Surrogate-model predictions

According to estimated r2SCAN+rVV10, Pnma ZrGe(001) on Fm-3m Fe3Al(100) has a work of separation W_sep of 3.4 J m-2. According to estimated r2SCAN+rVV10, P63/mmc AuSn(10-10) on Fm-3m YH2(111) has a work of separation W_sep of 1.3 J m-2. At the estimated r2SCAN+rVV10 level, a BiOCl(001)/PtF4(100) stack shows a work of separation W_sep of 0.6 J m-2. At the estimated r2SCAN+rVV10 level, a Nb3Si2(100)/Cu15Si4(100) stack shows a work of separation W_sep of 3.8 J m-2. According to estimated r2SCAN+rVV10, P4/mmm Sr2Nb5O9(001) on Immm RbO(001) (remark: this method failed a lab check: work of separation) has a work of separation W_sep of 0.7 J m-2. At the estimated r2SCAN+rVV10 level, a MoB2(10-14)/Li3Sb(111) stack (remark: this method failed a lab check: work of separation) shows a work of separation W_sep of 1.5 J m-2. At the estimated r2SCAN+rVV10 level, a ScGe2(021)/Mn2Au(110) stack shows a work of separation W_sep of 2.3 J m-2. According to estimated r2SCAN+rVV10, a TiC(100)/TiB2(10-12) stack has a work of separation W_sep of 4.2 J m-2. At the estimated r2SCAN+rVV10 level, a Cu3Au(100)/HfGe2(010) stack shows a work of separation W_sep of 3.5 J m-2. According to estimated r2SCAN+rVV10, a Ti(10-10)/NbSb2(20-1) stack has a work of separation W_sep of 3.3 J m-2. According to estimated r2SCAN+rVV10, a Cu2CdSiTe4(103)/LaYO3(110) stack has a work of separation W_sep of 0.9 J m-2. At the estimated r2SCAN+rVV10 level, a ZnGa2Te4(100)/AgLaOS(102) stack shows a work of separation W_sep of 0.4 J m-2.